At the ML-DFT-r2SCAN level, FeGaGe2 (space group R-3m) shows an E(lowest non-FM order) − E(FM) of -23 meV per magnetic atom.